These calculated values have been blurred a little, so none is exact

[approximate HSE06] polar orthorhombic HfO2, Si on Hf's site next to a vacancy of O: energy lowering upon pairing, Si_Hf(-2) + v_O(-1) → Si_Hf–v_O(-3) = 1.17 eV
[approximate HSE06] wurtzite AlN, B on Al's site next to Zr on Al's site: binding energy (attraction positive) for B_Al(0) + Zr_Al(-1) → B_Al–Zr_Al(-1) = 0.64 eV
[approximate HSE06] InGaZnO4 (space group P2/m), W on In's site next to Zn on Ga's site, an ordered alloy: transition level above valence band (+2/+1) = 2.67 eV
[approximate HSE06] diamond cubic Si (space group Fd-3m), N atom at an interstitial site beside Sn on the Si site: equilibrium binding energy at the conduction band's bottom = 0.02 eV
[approximate r2SCAN] HfZrO4, Br in interstitial configuration with charge -1, ordered ferroelectric (remark: In r2SCAN a form with the displaced host atom further from the guest, or the host further rearranged, lies up to 0.6 eV below the lowest compact form): activation energy for migration (along [1 0 0]) = 1.3 eV
[approximate HSE06] monoclinic ZrO2, Nb_Zr substitution beside a Mg_Zr substitution: fixed-charge binding energy for Mg_Zr(-2) + Nb_Zr(0) → Mg_Zr–Nb_Zr(-2) = -0.21 eV
[approximate HSE06] β-Ga2O3, nearest-neighbor pair of Ti replacing a Ga atom and Cl replacing an O atom: binding energy for Cl_O(+1) + Ti_Ga(0) → Cl_O–Ti_Ga(+1) = -0.46 eV
[approximate HSE06] zinc-blende GaAs, Zn_Ga substitutional defect next to Ga substituting for As: 0/-1 thermodynamic level (from VBM) = 0.51 eV
[approximate HSE06] theta-Al2O3 (space group C2/m), missing oxygen atom beside the aluminum vacancy: (+2/+1) level measured from the valence band maximum = 0.15 eV
[approximate HSE06] α-quartz SiO2, B in place of one Si atom beside an Al atom occupying a Si site: binding energy of the complex formed via Al_Si(-1) + B_Si(0) → Al_Si–B_Si(-1) = 0.23 eV
[approximate HSE06] 4H-SiC, boron on the carbon site complexed with vanadium on the silicon site: binding energy of the complex (positive means attraction) for B_C′ + vanadium_Si^× ⇌ (B_C-vanadium_Si)′ = 0.06 eV
[approximate HSE06] rutile (TiO2), Nb on Ti's site next to a vacancy of Ti (remark: sensitive to the host's soft mode; the host may rearrange around Nb_Ti–v_Ti(0); the host may rearrange around v_Ti(0)): neutral-state association energy = 1.98 eV